We used a machine-learned model to estimate what the named method would give for every value below; these are not calculations or measurements. Some random noise has been added.

Property: segregation energy (dopant energy at the best interface site minus that inside the semiconductor); system: GdSi2 (ThSi2 type) on Ge(111) with interstitial Nb at the interface (remark: an idealized interface); ML-r2SCAN value: -2.5 eV.
Here the segregation energy (minimum dopant energy over interface sites minus its energy within the semiconductor) for Bi on the Ge sublattice at the interface that Ge(001) forms with Pt3Si (remark: an idealized interface) is given by ML-r2SCAN as -1.6 eV.
Result for an interstitial O atom at an interface site in the amorphous Ga2O3/Ge(001) stack (remark: an idealized interface; a learned potential made the glass), ML-r2SCAN level, segregation energy (minimum dopant energy over interface sites minus its energy within the semiconductor): about -3.0 eV.
Method: ML-r2SCAN; property: interface segregation energy; structure: an extra F atom between lattice sites at the Si(111) face beneath a layer of Zr2Si (remark: an idealized interface); value: about -2.2 eV.
The table lists the ML-r2SCAN bulk-to-interface segregation energy for Bi at a site normally held by Si at the interface of La3In (relaxed from COD 1538828) on SiGe(110) (remark: an idealized interface) as about -1.4 eV.
The predicted bulk-to-interface transfer energy (dopant energy at the best interface site minus that in the semiconductor) for Ni at an interstitial site in the interfacial region of Mo3Si/Si(110) (remark: an idealized interface), using ML-r2SCAN, is -2.0 eV.
ML-r2SCAN predicts the segregation energy (negative when the best interface site is more stable than a site inside the semiconductor) for Zn on Si(001) with interstitial H at the interface (remark: an idealized interface) to be -1.2 eV.
If you need the interfacial dopant segregation energy for one Zn atom in an interstitial position where Cr meets SiGe(001) (remark: an idealized interface), ML-r2SCAN gives about -2.3 eV.
Within ML-r2SCAN, the segregation energy (minimum dopant energy over interface sites minus its energy within the semiconductor) for Bi occupying one Ge site at an interface site in the Lu3Si5/Ge(001) stack (remark: an idealized interface) comes to about -1.66 eV.
